# Output of a DFT surrogate for real and hypothetical materials (not first-principles results)

When Y in the Ru matrix (T = 400 K) is calculated with ML-DFT-r2SCAN, the ΔG_seg (bulk → GB) is -1.16 eV.

We ran ML-DFT-HSE06 on the (110) Bi2V4O13 surface (No. 36) (from the bulk band edges) and found that its E_vac − E_VBM is 8.51 eV.

We ran ML-DFT-r2SCAN on Rb2CdSnS4 (No. 31) and found that its G-modulus is 10.4 GPa.

When LuPdZn2 (Cmcm) is calculated with ML-r2SCAN+rVV10, the bulk modulus B0 is 107 GPa.

When Ca2MgIr4P3 (No. 111) is calculated with ML-DFT-r2SCAN, the plasma energy is 3.23 eV.

We ran ML-RPBE on the (100) Ni9CuSb2 surface (No. 123) and found that its H adsorption energy (RPBE) is -0.62 eV.

We ran ML-r2SCAN+rVV10 with HSE06 band edges on the Pt(110)/single-layer InSe contact (remark: this method failed a lab check) and found that its n-type SBH is 0.59 eV.

When the Pd(111)/single-layer WSSe (S side down) contact is calculated with ML-r2SCAN+rVV10, the energy per unit area to separate the interface into unrelaxed slabs is 1.32 J/m2.